Machine-learning estimates, not calculations

Within ML-estimated r²SCAN+rVV10, P63/mmc Lu(10-11) on Pm-3m MgAg(110) is found to have a work of interfacial separation of 2.28 J/m2. CrB (010)/BaO (100) was studied in ML-estimated r²SCAN+rVV10 (remark: this method failed a lab check: work of separation), where its work of interfacial separation equals 1.18 J/m2. Cu (111) bonded to CuAl2-type Ta2Si (112) was studied in ML-estimated r²SCAN+rVV10 (remark: this method has passed no lab check, and failed one on pairs that react), where its work of separation (WoS) equals 3.53 J/m2. Within ML-estimated r²SCAN+rVV10, ZrGe (110)/CoAsS (010) (remark: this method failed a lab check: work of separation) is found to have a work of interfacial separation of 1.9 J/m2. Within ML-estimated r²SCAN+rVV10, Ta5Si3 (101)/Ti (10-10) is found to have a work of interfacial separation of 4.63 J/m2. Pm-3n Mo3Si(110) on Pm-3m SmRh(110) was studied in ML-estimated r²SCAN+rVV10, where its work of interfacial separation equals 3.9 J/m2. BaMg2As2 (0001)/B6O (10-11) was studied in ML-estimated r²SCAN+rVV10, where its work of interfacial separation equals 1.85 J/m2. Within ML-estimated r²SCAN+rVV10, P6222 TaGe2(10-10) on Fm-3m Ag(100) is found to have a work of interfacial separation of 2.02 J/m2. Ru4Si3 (001)/Sr2B2O5 (100) was studied in ML-estimated r²SCAN+rVV10 (remark: this method failed a lab check: work of separation), where its work of interfacial separation equals 0.92 J/m2. MgPd (111)/Ga2Te5 (101) was studied in ML-estimated r²SCAN+rVV10 (remark: this method failed a lab check: work of separation), where its work of interfacial separation equals 1.8 J/m2. Within ML-estimated r²SCAN+rVV10, Cd(0001) on B2O3(01−11) (trigonal boria structure) (remark: this method failed a lab check: a work of adhesion's change between two substrates) is found to have a work of separation (WoS) of 0.25 J/m2. Within ML-estimated r²SCAN+rVV10, GaP (110)/cubic PbTiO3 (110) is found to have a work of interfacial separation of 1.48 J/m2. LaMg (110)/HfRu (111) was studied in ML-estimated r²SCAN+rVV10, where its work of interfacial separation equals 3.41 J/m2. Within ML-estimated r²SCAN+rVV10, V2C (010)/NbGe2 (10-10) is found to have a work of interfacial separation of 3.94 J/m2. PtSe2 (0001)/AlF3 (0001) was studied in ML-estimated r²SCAN+rVV10 (remark: this method failed a lab check: work of separation), where its work of interfacial separation equals 0.17 J/m2. I-42d SiO2(100) on Ia-3 Lu2O3(110) was studied in ML-estimated r²SCAN+rVV10, where its work of interfacial separation equals 2.36 J/m2. Mo5Si3 (110)/Ti (10-10) was studied in ML-estimated r²SCAN+rVV10, where its work of interfacial separation equals 5 J/m2. Within ML-estimated r²SCAN+rVV10, P21/c TaON(11-1) on Fm-3m KBr(100) is found to have a work of interfacial separation of 0.43 J/m2. Cd (0001)/Sb2Te3 (0001) was studied in ML-estimated r²SCAN+rVV10 (remark: this method failed a lab check: work of separation), where its work of interfacial separation equals 0.44 J/m2. Fm-3m Al(100) on Pm-3m YMg(111) was studied in ML-estimated r²SCAN+rVV10, where its work of interfacial separation equals 2.33 J/m2. Within ML-estimated r²SCAN+rVV10, NiSi2 (111)/CuAlSe2 (101) (remark: this method failed a lab check: work of separation) is found to have a work of interfacial separation of 1.1 J/m2. I4/mmm PbF4(001) on Pm-3m UO3(100) was studied in ML-estimated r²SCAN+rVV10, where its work of interfacial separation equals 0.61 J/m2. Within ML-estimated r²SCAN+rVV10, CuSe2 (101)/OsAl2 (001) (remark: this method failed a lab check: work of separation) is found to have a work of interfacial separation of 2.08 J/m2. Fm-3m ThGe(100) on Fdd2 Y3Ge5(001) was studied in ML-estimated r²SCAN+rVV10, where its work of interfacial separation equals 1.54 J/m2.